Machine-learning estimates, not calculations

## β-Zr2N2S(0001) grown on β-Li3Sb(111)
ML-r²SCAN+rVV10 results
W_sep: 0.9 J/m²

## P4/nmm NdOBr(001) on Pnma Sb2S3(100)
ML-r²SCAN+rVV10 results
W_sep: 0.18 J/m²

## rutile-type IrO2(101) grown on antifluorite Rh2P(111)
ML-r²SCAN+rVV10 results
W_sep: 2.15 J/m²

## orthorhombic NiGe(001) grown on cubic Rb2TeCl6(100)
ML-r²SCAN+rVV10 results
remark: this method failed a lab check: work of separation
W_sep: 0.28 J/m²

## I4/mmm CsAuCl3(001) on I41/a CaWO4(001)
ML-r²SCAN+rVV10 results
W_sep: 0.22 J/m²

## tetragonal Mo2N(100) grown on cubic BaF2(111)
ML-r²SCAN+rVV10 results
remark: this method failed a lab check: work of separation
W_sep: 0.72 J/m²

## N-terminated tungsten carbide-structured TaN(0001) covered by V(110)
ML-r²SCAN+rVV10 results
remark: this method has passed no lab check, and failed one on pairs that react
W_sep: 7.01 J/m²

## Fd-3m YRh2(110) on Fddd Sc2Se3(001)
ML-r²SCAN+rVV10 results
remark: this method failed a lab check: work of separation
W_sep: 1.99 J/m²

## cubic LaPd3(100) grown on face-centered cubic Rh(111)
ML-r²SCAN+rVV10 results
W_sep: 3.64 J/m²

## cubic TiC(100) grown on orthorhombic Ba5Sb4(100)
ML-r²SCAN+rVV10 results
remark: this method failed a lab check: work of separation
W_sep: 1.08 J/m²

## orthorhombic NiSi(111) grown on orthorhombic CuTe(001)
ML-r²SCAN+rVV10 results
W_sep: 1.21 J/m²

## L21 Co2FeGa(111) grown on trigonal BiPO4(0001)
ML-r²SCAN+rVV10 results
remark: this method failed a lab check: work of separation
W_sep: 1.55 J/m²

## CsCl-type VTc(111) grown on orthorhombic Ag2O3(110)
ML-r²SCAN+rVV10 results
remark: this method failed a lab check: work of separation
W_sep: 7.67 J/m²

## Pnma Nb2C(011) on P63/mmc Ti3SiC2(0001)
ML-r²SCAN+rVV10 results
W_sep: 3.54 J/m²

## face-centered cubic Pd(111) grown on tetragonal Pt3Ge(101)
ML-r²SCAN+rVV10 results
W_sep: 3.72 J/m²

## fcc Cu(111) grown on pyrite-type PdSb2(110)
ML-r²SCAN+rVV10 results
W_sep: 2.18 J/m²

## I4/mmm Rb2HgO2(001) on Fm-3m RbF(100)
ML-r²SCAN+rVV10 results
W_sep: 0.44 J/m²

## cubic TiRu(110) grown on hexagonal BaAgP(10-12)
ML-r²SCAN+rVV10 results
remark: this method failed a lab check: work of separation
W_sep: 2.23 J/m²

## fcc Cu(110) grown on pyrite-type PdAs2(110)
ML-r²SCAN+rVV10 results
W_sep: 2.25 J/m²

## F-43m NiMnSb(110) on Pnma Li3PO4(101)
ML-r²SCAN+rVV10 results
remark: this method failed a lab check: work of separation
W_sep: 0.8 J/m²

## cubic FeCo(110) grown on Td-TaIrTe4(001)
ML-r²SCAN+rVV10 results
W_sep: 1.44 J/m²

## MgF2(101) covered by Ba(110)
ML-r²SCAN+rVV10 results
remark: this method failed a lab check: a work of adhesion's change between two substrates
W_sep: 0.56 J/m²

## Cu3Au-type VIr3(111) grown on rhombohedral ZnPtF6(01-12)
ML-r²SCAN+rVV10 results
remark: this method failed a lab check: work of separation
W_sep: 1.28 J/m²

## rhombohedral FeBO3(10-14) grown on cubic RbCl(100)
ML-r²SCAN+rVV10 results
W_sep: 0.41 J/m²